Machine-learning estimates for possibly hypothetical materials (not calculations)

InTe(100) [Fm-3m] on top of Ga2AsP(100) [P-4m2] [zincblende (110)], coincidence cell 2 | ML-r²SCAN+rVV10 with HSE06 band edges (remark: this method failed a lab check) | Schottky barrier height for electrons: 1.2 eV
CaWO4(112)–V(110) interface | ML-r²SCAN+rVV10 with HSE06 band edges | Schottky barrier height for electrons: 1.1 eV
Ca2MoNi3P4 (P-4m2), (112) facet | ML-r2SCAN meta-GGA | surface energy per unit area: 1.0 J/m²
AuZn(100) [Pm-3m] on top of SrF2(111) [Fm-3m], coincidence cell 2 | ML-r²SCAN+rVV10 (remark: this method failed a lab check) | separation work: 0.6 J/m²
Be2Ge2As3P (C2) | ML-r2SCAN meta-GGA | orientation-averaged linear expansion coefficient α(300 K): 6 ×10⁻⁶ K⁻¹
Mg2Ge2AsP3 (C2), N-for-Ge substitution (N_Ge), in the growth that favours it most | ML-r²SCAN with HSE06 band edges (remark: further charges may be stable) | E_form (EF at midgap): 3.4 eV
HoAs(100) [Fm-3m] on top of InSe(0001) [P63/mmc] | ML-r²SCAN+rVV10 with HSE06 band edges (remark: this method failed a lab check; 4f levels left out) | Schottky barrier height for electrons: -0.3 eV
SrTiO3/LaLuO3 on KTaO3(001) | an ML model of a dielectric-dependent hybrid+SOC (remark: this method failed a lab check) | conduction band offset (second layer relative to the first layer): 3.4 eV
In8As7Sb (F-43m), As and In on each other's sites, charge: 0 | ML-r²SCAN+rVV10 | E_f (close antisite pair): 2.8 eV
Fe5Cu8 (I-43m), (110) facet | ML-r2SCAN meta-GGA | WF: 4.5 eV
Sc2Si4O11 (P21/c), (111) facet | ML-r2SCAN meta-GGA | ionization energy: 7.3 eV
RaZrO3 (Pm-3m), F-for-O substitution (F_O) | ML-HSE06 hybrid DFT (remark: further charges may be stable) | charge-state transition level (0/-) referenced to the VBM: 4.9 eV
Ca9H11Br2NO2 (P-1) | ML-r²SCAN+rVV10 | formation energy: -1.3 eV atom⁻¹
FeBO3(10-14) [R-3c]/AlSb(100) [F-43m] interface, coincidence cell 2 | ML-r²SCAN+rVV10 with HSE06 band edges | valence band offset (film relative to the substrate): -2.7 eV
LaYTaHO5 (C2), O diffusion via vacancies, ion charge: -2, path: the easiest | ML-r²SCAN on a learned potential's paths | activation barrier for hopping: 0.6 eV
Fe3Ge/Si(111) contact | ML-r2SCAN meta-GGA | interfacial energy γ: 1.8 J/m²
Ag5Bi12I3F39 (P63mc) | ML-r2SCAN meta-GGA | estimated band-gap energy: 0.3 eV
YMg3Pd (P21/m) | ML-r2SCAN meta-GGA | estimated band-gap energy: 0.0 eV
HfCr6Ge4 (R-3m) | ML-r2SCAN meta-GGA | formation energy: -0.1 eV atom⁻¹
ThCdI6 (P-31c) | ML-r²SCAN and r²SCAN+rVV10 | static dielectric constant: 9
Li4CdSeS2 (P-1), (10-1) facet | ML-r2SCAN meta-GGA | surface energy per unit area: 0.4 J/m²
Ag(110) [Fm-3m] on top of SnSe2(0001) [P-3m1] | ML-r²SCAN+rVV10 with HSE06 band edges (remark: this method failed a lab check) | Schottky barrier height for electrons: 0.1 eV
amorphous Co49Zr51 | ML-r2SCAN meta-GGA (remark: a learned potential made the glass) | mass per unit volume: 7.5 g/cm3
HfGeF8 (Pbcm) | ML-HSE06 hybrid DFT | estimated band-gap energy: 8.0 eV